Machine-learning estimates, not calculations

| compound | theory | work of separation [J/m²] |
|---|---|---|
| I4/mmm Ca₄As₂O (001)/I4/mmm Ca₄Sb₂O (001) | ML-r2SCAN+rVV10 | 1.26 |
| Pa3̄ FeS₂ (100)/P4/nmm WO₃ (001) | ML-r2SCAN+rVV10 | 0.99 |